Within ML-r2SCAN with HSE06 band edges, an Os contact to H-terminated diamond(111) (remark: this method failed a lab check) is found to have an Ec − EF at the interface of 4.78 eV.

cubic V₆SnAs (Pm3̄) was studied in ML-r2SCAN meta-GGA, where its rigidity modulus equals 82 GPa.

InGaP₂(112) [zincblende (110)] with a PdTe(101̄0) overlayer was studied in ML-r2SCAN+rVV10 with HSE06 band edges (remark: this method failed a lab check), where its Ec − EF at the interface equals 1.06 eV.

hexagonal Ti₆AlBi₂ (P6̄2m) was studied in ML-r2SCAN meta-GGA, where its E_form equals -0.24 eV atom⁻¹.

Within ML-r2SCAN meta-GGA, the neutral V_Te defect in monoclinic Mg₂ZnTe₃ (Cc) (Te-rich) is found to have a defect formation energy of 3.62 eV.

Within ML-r2SCAN+rVV10, CaZrO₃(010) on a K₂O(111) substrate (remark: this method failed a lab check) is found to have a W_sep of 1.36 J/m2.

the a-Sc₀.₆Al₀.₄O₀.₉₁N₀.₃₉/4H-SiC interface was studied in ML-r2SCAN with hybrid band edges (remark: a learned potential made the glass; this method failed a lab check), where its conduction band offset (CBO, Sc₀.₆Al₀.₄O₀.₉₁N₀.₃₉ relative to 4H-SiC) equals 0.48 eV.

rhombohedral Cu₃Mg₄ (R3̄m) was studied in ML-r2SCAN meta-GGA, where its ωp equals 7.07 eV.

Within ML-r2SCAN+rVV10 with HSE06 band edges, InSb(110) with a LaSb(100) overlayer (remark: this method failed a lab check) is found to have an Ec − EF at the interface of -0.10 eV.

Within ML-HSE06+SOC, GaAs0.3125Sb0.6875/Ge on Ge(110) (remark: this method failed a lab check) is found to have a barrier height for holes going from GaAs₀.₃₁₂₅Sb₀.₆₈₇₅ to Ge of 0.28 eV.

non-crystalline Ge₉Sb₇Se₇₄W₁₀ was studied in ML-r2SCAN+rVV10 (remark: a learned potential made the glass), where its mass per unit volume equals 4.76 g/cm^3.

Within ML-r2SCAN meta-GGA, Rb2AsOF5 (C222) is found to have an electron effective mass of 0.80 m_0.

Within ML-r2SCAN meta-GGA, a-Co₁₉Ni₄₄W₁₉Zr₁₈ (remark: a learned potential made the glass) is found to have a mass per unit volume of 10.82 g/cm^3.

triclinic ZnMoF₆ (P1̄) (at 300 K) was studied in ML-r2SCAN+U, where its isotope-pure lattice thermal conductivity (LTC) equals 3.3 W/m·K.

Within ML-r2SCAN meta-GGA, orthorhombic LiHgPu₂O₈ (Cmmm) is found to have a mh* of 2.81 m_0.

C54-structured TiSi₂(001) with a Fe(110) overlayer was studied in ML-r2SCAN+rVV10 (remark: this method failed a lab check), where its W_sep equals 4.17 J/m2.

Within ML-DD-RSH-CAM, the O_N defect in rhombohedral calcium cyanamide (CaCN₂) (R3̄m) (remark: further charges may be stable) is found to have a (0/+) donor level above the valence band of 4.16 eV.

Within ML-r2SCAN+rVV10, 2L-Y₂S₃ (remark: this method failed a lab check) is found to have a work of separation W_sep of 0.296 J/m2.

Within ML-r2SCAN meta-GGA, a cubic Hf₂CoIn(1 0 0) slab (Fm3̄m) is found to have an electron work function of 4.00 eV.

Ag(110) on an YN(100) substrate was studied in ML-r2SCAN+rVV10 (remark: this method failed a lab check), where its W_sep equals 1.24 J/m2.

Within ML-r2SCAN+U and HSE06, monoclinic Ni(CaO)₂(PO₄)₂ (P2₁/c) is found to have a static dielectric constant of 8.3.

Within ML-r2SCAN+rVV10, non-crystalline Sn₀.₆Si₀.₂₅W₀.₁₅O₂.₁₅ (remark: a learned potential made the glass) is found to have a tensile modulus of 84 GPa.

Within ML-r2SCAN meta-GGA, dilute-limit Sc incorporation in cubic tungsten (W) (Im3̄m) is found to have a solution energy referenced to the solute's elemental chemical potential of 0.17 eV.

Within ML-r2SCAN meta-GGA, the OsRe–a-Al₂O₃ interface (remark: a learned potential made the glass) is found to have a rigid work of separation of 1.93 J/m2.